| Crystal | Space group | System | Theory | Remark | Result |
|---|---|---|---|---|---|
| InCeF6 | P312 | - | ML-DD-r²SCANH with spin-orbit coupling | - | estimated band gap 6.18 eV |
| RuAl(110) on YOF(0001) (rhombohedral oxyfluoride structure) | - | - | ML-r²SCAN+rVV10 with HSE06 band edges | - | electron barrier 3.03 eV |
| P6/mmm ScB2(11-20) on Pmn21 AgCd2GaS4(100) | - | - | ML-r²SCAN+rVV10 with HSE06 band edges | this method failed a lab check | electron barrier 0.29 eV |
| YInTe3 | C2/m | (001) face | ML-DFT-r2SCAN | - | ionization energy 5.71 eV |
| ErFeCo2 | R-3m | (0001) face | ML-RPBE | - | adsorption energy of OOH by RPBE 1.86 eV |
| rhombohedral Sb(01-15) on top of β-Li3Sb(110) | - | - | ML-r²SCAN+rVV10 with HSE06 band edges | this method failed a lab check | electron barrier 0.70 eV |
| Mg3Bi6O11 | Pca21 | - | ML-r²SCAN, quasi-harmonic to first order | - | mean linear thermal expansion at 300 K by r2SCAN 8.8 10⁻⁶/K |
| Mo2B on ZnO(10-10) | - | - | ML-DFT-r2SCAN | - | interface energy 1.96 J/m² |